Rough figures, taken from calculations and perturbed at random

formula  system  functional  remark  transition level above valence band (-1/-3) [eV]
m-HfO2  nearest-neighbour pair of Ba occupying one Hf site and the In_Hf substitutional defect  approximate HSE06  the host may rearrange around Ba_Hf–In_Hf(-1)  2.13